ML-r2SCAN shifted to the HSE06 gap predicts that CaMg14ZnO16 (Pmmm) has a η_max of an ideal 0.5 μm thick solar cell (direct transitions only) of 0 %.
ML-r2SCAN+rVV10 shifted to the HSE06 gap gives tantalum(V) fluoride (Pmc21) a η_max of an ideal 0.5 μm thick solar cell (direct transitions only) of 0 %.
ML-r2SCAN+rVV10 shifted to the HSE06 gap gives Rb2ThO3 (C2/m) a η_max of an ideal 0.5 μm thick solar cell (direct transitions only) of 0 %.
ML-r2SCAN+U shifted to the HSE06 gap predicts that La3BeAlO7 (P63) has a η_max of an ideal 0.5 μm thick solar cell (direct transitions only) of 0 %.
ML-r2SCAN+rVV10 shifted to the HSE06 gap predicts that CaLaCuSe2S (Cmcm) has a η_max of an ideal 0.5 μm thick solar cell (direct transitions only) of 10 %.
ML-r2SCAN+rVV10 shifted to the HSE06 gap gives Na3GaS3 (C2/m) a η_max of an ideal 0.5 μm thick solar cell (direct transitions only) of 0 %.
ML-r2SCAN+rVV10 shifted to the HSE06 gap predicts that Sr5Al2As6 (P21) has a η_max of an ideal 0.5 μm thick solar cell (direct transitions only) of 24 %.
ML-r2SCAN shifted to the HSE06 gap+SOC gives Pb3Se2Br2 (C2/m) a η_max of an ideal 0.5 μm thick solar cell (direct transitions only) of 29 %.
ML-r2SCAN+U shifted to the HSE06 gap gives MnZn3Cr8NiRu3O24 (P1) a η_max of an ideal 0.5 μm thick solar cell (direct transitions only) of 24 %.
ML-r2SCAN shifted to the HSE06 gap gives KTe2IO8 (C2/m) a η_max of an ideal 0.5 μm thick solar cell (direct transitions only) of 2 %.
ML-r2SCAN shifted to the HSE06 gap predicts that Sr5Ce3Be2Cl18F8 (Pmc21) has a η_max of an ideal 0.5 μm thick solar cell (direct transitions only) of 12 %.
ML-r2SCAN shifted to the HSE06 gap predicts that Ni3MgO4 (Pmn21) has a η_max of an ideal 0.5 μm thick solar cell (direct transitions only) of 0 %.
ML-r2SCAN shifted to the HSE06 gap gives Ca2InPuO6 (P21/c) a η_max of an ideal 0.5 μm thick solar cell (direct transitions only) of 3 %.
ML-r2SCAN+rVV10 shifted to the HSE06 gap gives VOC3F2 (P-1) a η_max of an ideal 0.5 μm thick solar cell (direct transitions only) of 6 %.
ML-r2SCAN+rVV10 shifted to the HSE06 gap gives NaCs2RhCl8 (P-1) a η_max of an ideal 0.5 μm thick solar cell (direct transitions only) of 28 %.
ML-r2SCAN shifted to the HSE06 gap predicts that Na3Th2NpN6 (C2/m) has a η_max of an ideal 0.5 μm thick solar cell (direct transitions only) of 12 %.
ML-r2SCAN shifted to the HSE06 gap predicts that Eu2Lu2ZnMo4O19 (P-1) has a η_max of an ideal 0.5 μm thick solar cell (direct transitions only) of 2 %.
ML-r2SCAN shifted to the HSE06 gap gives Li3Sr2SbO6 (Fddd) a η_max of an ideal 0.5 μm thick solar cell (direct transitions only) of 0 %.
ML-r2SCAN+rVV10 shifted to the HSE06 gap predicts that C13H12Br2N2OZn (P-1) has a η_max of an ideal 0.5 μm thick solar cell (direct transitions only) of 4 %.
ML-r2SCAN shifted to the HSE06 gap predicts that ZnGa4O7 (P21) has a η_max of an ideal 0.5 μm thick solar cell (direct transitions only) of 0 %.
ML-r2SCAN+U+rVV10 shifted to the HSE06 gap gives CeMnBr6 (P-31m) a η_max of an ideal 0.5 μm thick solar cell (direct transitions only) of 20 %.
ML-r2SCAN+rVV10 shifted to the HSE06 gap predicts that Fr2Cd2Te2S (C2/m) has a η_max of an ideal 0.5 μm thick solar cell (direct transitions only) of 14 %.
ML-r2SCAN+rVV10 shifted to the HSE06 gap gives Ni2HfZrS6 (Fdd2) a η_max of an ideal 0.5 μm thick solar cell (direct transitions only) of 25 %.
ML-r2SCAN+U shifted to the HSE06 gap predicts that Ni3Rh2O6 (C2/m) has a η_max of an ideal 0.5 μm thick solar cell (direct transitions only) of 4 %.
ML-r2SCAN+rVV10 shifted to the HSE06 gap predicts that C2H3ZnCl2N3S (P21/c) has a η_max of an ideal 0.5 μm thick solar cell (direct transitions only) of 0 %.
ML-r2SCAN shifted to the HSE06 gap predicts that CaHAsO3 (P21/c) has a η_max of an ideal 0.5 μm thick solar cell (direct transitions only) of 0 %.
ML-r2SCAN shifted to the HSE06 gap predicts that AcAgGe2S6 (C2/c) has a η_max of an ideal 0.5 μm thick solar cell (direct transitions only) of 8 %.
ML-r2SCAN shifted to the HSE06 gap gives PrMg3P3 (Pnma) a η_max of an ideal 0.5 μm thick solar cell (direct transitions only) of 17 %.
ML-r2SCAN+U shifted to the HSE06 gap predicts that Mn6Mo2SO12 (Pca21) has a η_max of an ideal 0.5 μm thick solar cell (direct transitions only) of 16 %.
ML-r2SCAN shifted to the HSE06 gap predicts that Ba7HfN6 (Pbcn) has a η_max of an ideal 0.5 μm thick solar cell (direct transitions only) of 16 %.
ML-r2SCAN shifted to the HSE06 gap gives Tl2LaNpO8 (Cmmm) a η_max of an ideal 0.5 μm thick solar cell (direct transitions only) of 6 %.
ML-r2SCAN+U shifted to the HSE06 gap gives LiNiVO4 (Imma) a η_max of an ideal 0.5 μm thick solar cell (direct transitions only) of 1 %.